Q: What does ML-r²SCAN give for HgBe2Te3 in Fdd2 (at 300 K)?
A: The lattice thermal conductivity κ<sub>L</sub> for 100 nm grains is 1.28 W/(m K).

Q: What does ML-r²SCAN give for Zr<sub>2</sub>RuPtBi<sub>2</sub> in I-42d (T/K = 300)?
A: The lattice thermal conductivity κ<sub>L</sub> for 100 nm grains is 4.5 W/(m K).

Q: What does ML-r2SCAN+U give for Sr<sub>3</sub>CoRhO<sub>6</sub> in C2/c (T/K = 300)?
A: The lattice thermal conductivity κ<sub>L</sub> for 100 nm grains is 1.87 W/(m K).

Q: What does ML-r2SCAN+U+rVV10 give for VWOF<sub>5</sub> in P4<sub>1</sub>2<sub>1</sub>2 (T/K = 300)?
A: The lattice thermal conductivity κ<sub>L</sub> for 100 nm grains is 2.59 W/(m K).

Q: What does ML-r²SCAN give for Ba<sub>2</sub>CaO<sub>2</sub>I<sub>2</sub> in I4/mmm (T/K = 300)?
A: The lattice thermal conductivity κ<sub>L</sub> for 100 nm grains is 1.62 W/(m K).

Q: What does ML-r²SCAN give for LiEuV<sub>4</sub>O<sub>12</sub> in C2/c (T/K = 300)?
A: The lattice thermal conductivity κ<sub>L</sub> for 100 nm grains is 1.57 W/(m K).

Q: What does ML-r2SCAN+U give for Sc7Ga14CuNi4W7O47 in P1 (at 300 K)?
A: The lattice thermal conductivity κ<sub>L</sub> for 100 nm grains is 3.23 W/(m K).

Task: estimate the ML-r2SCAN+U result for Sr<sub>6</sub>Fe<sub>9</sub>P<sub>9</sub>WO<sub>42</sub> in Imma (T/K = 300).
Answer: lattice thermal conductivity κ<sub>L</sub> for 100 nm grains 1.56 W/(m K)

Q: What does ML-r²SCAN give for Mn3MoN4 in I-42m (at 300 K)?
A: The lattice thermal conductivity κ<sub>L</sub> for 100 nm grains is 13.7 W/(m K).

Q: What does ML-r²SCAN give for Tb<sub>2</sub>CeNb<sub>3</sub>O<sub>12</sub> in P2/c (T/K = 300)?
A: The lattice thermal conductivity κ<sub>L</sub> for 100 nm grains is 2.34 W/(m K).

Q: What does ML-r²SCAN give for La<sub>3</sub>MnGa<sub>3</sub>Se<sub>5</sub>S<sub>7</sub> in P-1 (T/K = 300)?
A: The lattice thermal conductivity κ<sub>L</sub> for 100 nm grains is 0.80 W/(m K).

Task: estimate the ML-r2SCAN+rVV10 result for Rb<sub>3</sub>SbSe<sub>4</sub> in Pnma (T/K = 300).
Answer: lattice thermal conductivity κ<sub>L</sub> for 100 nm grains 0.330 W/(m K)

Q: What does ML-r²SCAN give for LaTeF in P-6m2 (T/K = 300)?
A: The lattice thermal conductivity κ<sub>L</sub> for 100 nm grains is 4.6 W/(m K).

Q: What does ML-r²SCAN give for B1 Cu2 In1 Te4 in P-421m (calculated at 300 K)?
A: The lattice thermal conductivity κ<sub>L</sub> for 100 nm grains is 3.01 W/(m K).

Q: What does ML-r²SCAN give for PtSiO4 in Cmcm (at 300 K)?
A: The lattice thermal conductivity κ<sub>L</sub> for 100 nm grains is 16.4 W/(m K).

Task: estimate the ML-r²SCAN result for Na<sub>6</sub>CdPd<sub>3</sub>S<sub>8</sub> in P6<sub>3</sub>22 (T/K = 300).
Answer: lattice thermal conductivity κ<sub>L</sub> for 100 nm grains 0.96 W/(m K)